# A fitted model's guesses (not calculations)

* Ac5As6H2Au5 in Ccce, point defect v_Au, at the chemical potential limit most favorable to the defect: ML-r2SCAN with HSE06 band edges (remark: further charges may be stable) energy of defect formation with the Fermi level at the gap centre 0.2 eV
* Ba5SnTe6 (barium tin telluride) in C2/m, point defect Te_i, at the chemical potential limit most favorable to the defect: ML-r2SCAN+rVV10 with HSE06 band edges (remark: further charges may be stable) energy of defect formation with the Fermi level at the gap centre 1.3 eV